ML estimates for materials that may not exist

When a-Te-Ge-Se-Si (28 at.% Ge, 10 at.% Se and 7 at.% Si, balance Te) is calculated with an ML model of a learned potential, the density is 4.98 g cm⁻³. When bilayer Bi2Te2S is calculated with ML-r2SCAN+rVV10 (remark: this method failed a lab check), the separation energy per unit area is 0.289 J/m2. We ran ML-r2SCAN+rVV10 with HSE06 band edges on Hf3Al3C5 (0001)/hexagonal GaN (11-20) (remark: this method failed a lab check) and found that its Φ_Bn is 0.88 eV. We ran ML-r²SCAN on La2Zr3Zn10InPt3 (P4mm) and found that its estimated VBM–CBM gap is 0.00 eV. When a-Se-Hf-S-Ag (30 at.% Hf, 26 at.% S and 13 at.% Ag, balance Se) is calculated with ML-r²SCAN (remark: a learned potential made the glass), the static relative permittivity ε_r is 19.4. We ran ML-r²SCAN on amorphous silicon tantalum yttrium magnesium oxide (Ta/(Si+Ta+Y+Mg) = 0.31, Y/(Si+Ta+Y+Mg) = 0.17, Mg/(Si+Ta+Y+Mg) = 0.09) (remark: a learned potential made the glass) and found that its estimated band gap including tail states is 4.01 eV. When the (1 1 -1) surface of Tl3USe4 (P2/c) is calculated with ML-r2SCAN+rVV10, the ionization potential (IP) is 4.92 eV. We ran ML-r2SCAN+rVV10 on amorphous niobium scandium hafnium silicon oxide (Sc/(Nb+Sc+Hf+Si) = 0.32, Hf/(Nb+Sc+Hf+Si) = 0.1, Si/(Nb+Sc+Hf+Si) = 0.06) (remark: a learned potential made the glass) and found that its density is 4.75 g cm⁻³. When TmAgSe2 (P212121) is calculated with ML-r²SCAN, the hole effective mass m_p* is 0.60 m_e. We ran ML-GGA-PBEsol on Ba2La3In5Sn30 (P63/mmc) and found that its G is 17.9 GPa. We ran ML-r2SCAN with HSE06 band edges on PtAl2 in contact with AlGaSb2 (001) (remark: this method failed a lab check) and found that its Φ_Bn is 0.48 eV. We ran ML-r2SCAN+rVV10 on La (111) on a HfSiO4 (101) (zircon type) substrate (remark: this method failed a lab check) and found that its interface separation energy is 1.75 J/m2. We ran ML-r²SCAN on ZnGa2TiO6 (P63mc) and found that its high-frequency dielectric constant ε_∞ is 4.56. When the (1 0 5) surface of ZrTa2Ga4 (I4/mmm) is calculated with ML-r²SCAN, the workfunction is 4.18 eV. We ran ML-r2SCAN+rVV10 on amorphous Al53Zr36Hf11 oxide (remark: a learned potential made the glass) and found that its formation energy E_f is -3.45 eV atom⁻¹. When BaSbSeS2 (P21/c) is calculated with ML-HSE06, the estimated VBM–CBM gap is 0.85 eV.